| formula | symmetry | case | method | remark | result |
|---|---|---|---|---|---|
| Te-doped Ti at 500 K | - | - | ML-r2SCAN meta-GGA | - | free energy of segregation to grain boundaries -0.46 eV |
| Na2GaSi3O8(OH) | P-1 | - | ML-r2SCAN meta-GGA | without LO-TO splitting | highest zone-center phonon frequency 2699 cm⁻¹ |
| ZrRuIrGe2 | I-4m2 | - | ML-r2SCAN meta-GGA | - | shear modulus 78 GPa |
| Au4 La1 Mg4 Se1 Zn2 | Cmcm | - | ML-r2SCAN meta-GGA | - | bulk modulus 79 GPa |
| SrLa2CoO5 | P4/mbm | - | ML-r2SCAN meta-GGA | - | formation energy -2.96 eV per atom |
| Cr1 Sb2 | C2/m | - | ML-r2SCAN meta-GGA | - | resistivity at 300 K 71 μΩ cm |
| O7 Si2 Tl2 | C2/m | neutral oxygen vacancy, at the O-rich extreme | ML-HSE06 hybrid DFT | - | formation energy 2.33 eV |
| amorphous As12Si7S61Te20 | - | - | ML-r2SCAN+D3 | a learned potential made the glass | predicted gap without tail states 1.58 eV |
| CuGeO3 | R-3c | (10-14) surface | an ML model of the study of adsorption in HSE06 (starting from r2SCAN's structures) | - | adsorption energy of NH3 by HSE06 -1.36 eV |
| BeO(10-10)/ZnSiAs2(101) heterojunction | - | - | ML-r2SCAN+rVV10 with HSE06 band edges | - | valence offset (film less substrate) -3.85 eV |
| Al1 N1 O1 Zn1 | Pca21 | nitrogen vacancy | ML-r2SCAN with HSE06 band edges | further charges may be stable | transition level above valence band (+1/0) 3.50 eV |
| Ir3 Ni8 Si6 Tm3 | I4/mmm | (001) facet | ML-r2SCAN meta-GGA | - | work function 3.13 eV |
| N4 Si1 Ti2 | P-42m | - | ML-r2SCAN meta-GGA | - | predicted band gap 0.46 eV |
| BaMn2Au2 | I4/mmm | - | ML-r2SCAN meta-GGA | - | resistivity at 300 K 48 μΩ cm |
| a-Se-As-Te (38 at.% As and 12 at.% Te, balance Se) | - | - | ML-r2SCAN+D3 | a learned potential made the glass | predicted gap without tail states 1.50 eV |
| In0.6875Al0.3125P/In0.125Ga0.875As0.25P0.75 on InP(001) | - | - | ML-HSE06 with spin–orbit coupling | this method failed a lab check | electron barrier from the first layer into the second -0.26 eV |